Nb3Rh on AlGaSb2(001) / ML-r²SCAN with HSE06 band edges (remark: this method failed a lab check) / φBn 0.5 eV
scandium arsenide on 4H-SiC(000-1) / ML-r²SCAN with HSE06 band edges (remark: this method failed a lab check) / φBn 2.2 eV
NbCr2 on H-terminated diamond(100) / ML-r²SCAN with HSE06 band edges (remark: this method failed a lab check) / φBn 4.2 eV
iridium monosilicide on O-terminated diamond(100) / ML-r²SCAN with HSE06 band edges (remark: this method failed a lab check) / φBn 3.2 eV
Ni2Ga3 on aluminum phosphide (001) / ML-r²SCAN with HSE06 band edges (remark: this method failed a lab check) / φBn 0.8 eV
VIr on Si(001), with segregated Mg / ML-r²SCAN with HSE06 band edges (remark: this method failed a lab check) / φBn 0.5 eV
TiS on diamond(001) / ML-r²SCAN with HSE06 band edges (remark: this method failed a lab check) / φBn 3.9 eV
CoZn13 on silicon(111) / ML-r²SCAN with HSE06 band edges (remark: this method failed a lab check) / φBn 0.6 eV
V2C on Si(110), with segregated O / ML-r²SCAN with HSE06 band edges (remark: this method failed a lab check) / φBn 0.5 eV
Au3Cu on indium phosphide (100) / ML-r²SCAN with HSE06 band edges (remark: this method failed a lab check) / φBn 0.5 eV
erbium antimonide on SiGe(110) / ML-r²SCAN with HSE06 band edges (remark: this method failed a lab check; 4f levels left out) / φBn 0.7 eV
Ni2In3 on gallium arsenide (110) / ML-r²SCAN with HSE06 band edges (remark: this method failed a lab check) / φBn 0.7 eV
dizirconium silicide on zinc oxide (000-1) / ML-r²SCAN with HSE06 band edges (remark: this method failed a lab check) / φBn 0.1 eV
TaNi2Ga on silicon(111), with interfacial Ga / ML-r²SCAN with HSE06 band edges (remark: this method failed a lab check) / φBn 0.5 eV
Ta2Co on diamond(001) / ML-r²SCAN with HSE06 band edges (remark: this method failed a lab check) / φBn 4.1 eV
rhenium diboride on O-terminated diamond(111) / ML-r²SCAN with HSE06 band edges (remark: this method failed a lab check) / φBn 3.0 eV
Mg2La on silicon(100) / ML-r²SCAN with HSE06 band edges (remark: this method failed a lab check) / φBn 0.2 eV
Ru2B3 on cadmium sulfide (000-1) / ML-r²SCAN with HSE06 band edges (remark: this method failed a lab check) / φBn 0.3 eV
ZrW2 on gallium phosphide (110) / ML-r²SCAN with HSE06 band edges (remark: this method failed a lab check) / φBn 1.0 eV
NbCr2 on InGaAs2(110) / ML-r²SCAN with HSE06 band edges (remark: this method failed a lab check) / φBn -0.1 eV
ScNiSi on diamond(111) / ML-r²SCAN with HSE06 band edges (remark: this method failed a lab check) / φBn 4.1 eV
ScRh on aluminum nitride (000-1) / ML-r²SCAN with HSE06 band edges (remark: this method failed a lab check) / φBn 2.5 eV
hafnium dihydride on zinc selenide (110) / ML-r²SCAN with HSE06 band edges (remark: this method failed a lab check) / φBn 0.6 eV
trivanadium silicide on gallium nitride (000-1) / ML-r²SCAN with HSE06 band edges (remark: this method failed a lab check) / φBn 0.8 eV
platinum monogermanide on diamond(100) / ML-r²SCAN with HSE06 band edges (remark: this method failed a lab check) / φBn 4.6 eV
hafnium disilicide on gallium nitride (0001) / ML-r²SCAN with HSE06 band edges (remark: this method failed a lab check) / φBn 0.3 eV
Pt2Ge on c-BN(001) / ML-r²SCAN with HSE06 band edges (remark: this method failed a lab check) / φBn 3.3 eV
nickel antimonide on zinc oxide (000-1) / ML-r²SCAN with HSE06 band edges (remark: this method failed a lab check) / φBn 0.4 eV
HfRh on In2AsP(110) / ML-r²SCAN with HSE06 band edges (remark: this method failed a lab check) / φBn -0.1 eV
ScNiSi on zinc oxide (0001) / ML-r²SCAN with HSE06 band edges (remark: this method failed a lab check) / φBn -0.7 eV
ScRe2 on InAs(001) / ML-r²SCAN with HSE06 band edges (remark: this method failed a lab check) / φBn -0.5 eV
hafnium disilicide on gallium nitride (10-10) / ML-r²SCAN with HSE06 band edges (remark: this method failed a lab check) / φBn 0.6 eV